# A fitted model's guesses for possibly hypothetical materials (not calculations)

With ML-LDA, we obtain for Sc23Ni20 (P-3m1) a formation energy of -0.44 eV/atom.

With ML-r2SCAN+U, we obtain for Zn2MnGa2Si4BaO16 (P-1) a predicted band gap of 2.14 eV.